# Surrogate-model predictions for materials that may not exist

Calculations on In0.625Al0.1875Ga0.1875P/Al0.8125Ga0.1875P on GaAs(001) with ML-HSE06+SOC (remark: this method failed a lab check) yield a hole barrier from the first layer into the second of 0.23 eV. Calculations on Ag1 Y2 Zn7 [Cm] with ML-r2SCAN yield a formation energy of -0.31 eV per atom. With ML-r2SCAN, we obtain for Ni3PtPd [C2/m] a plasma frequency of 5.17 eV. With ML-r2SCAN, we obtain for Si0.53Y0.3Sc0.17O1.765 glass (remark: a learned potential made the glass) a formation energy of -3.31 eV/atom.